Properties predicted by machine learning for known or invented materials (not simulated directly)

| Compound | Space group | Theory | Remark | Result |
|---|---|---|---|---|
| Pb (001)/GeO2 (100) (rutile type) interface | - | ML-r2SCAN+rVV10 | this method failed a lab check | work of interfacial separation per unit area 0.4 J m⁻² |
| Au (001)/rutile-structured RuO2 (100) interface | - | ML-r2SCAN+rVV10 | this method failed a lab check | work of interfacial separation per unit area 1.1 J m⁻² |
| Er2Co5Si4 | C2/m | ML-r²SCAN | - | rigidity modulus 97 GPa |
| hexagonal Ni3GaSn2 (0001) surface | P6/mmm | an ML model of the study of adsorption in HSE06 (starting from r2SCAN's structures) | - | HSE06 adsorption energy of N 0.3 eV |